At the ML-r2SCAN+rVV10 level, Nd6ErTe8 (space group Fm-3m) shows an ε″ (interband, 1.25 eV) of 1.90.

At the ML-DFT (r2SCAN) level, monoclinic MgPd4Zn8 (space group C2/m) shows an ε″ (interband, 1.25 eV) of 20.7.

According to ML-DFT (r2SCAN), Ag8Zn4Cu (space group C2/m) has an ε″ (interband, 1.25 eV) of 9.3.

According to ML-DFT (r2SCAN), orthorhombic Cu4O8Sr2Y (space group Cmmm) has an ε″ (interband, 1.25 eV) of 3.57.